Values estimated by a neural network for possibly hypothetical materials (not first-principles results):

Compound  Space group  Functional  Half the trace of the surface stress tensor (tensile positive) [N/m]
(011)-oriented GaAg3Na2O4 surface  Ibam  ML-DFT (r2SCAN)  0.21
(02-27)-oriented Bi2Ge4Se7 surface  R-3m  ML-DFT (r2SCAN)  0.01